Ca3Al2Ru2I2O17 (space group P312) by ML-r2SCANh -> estimated bandgap energy 1.91 eV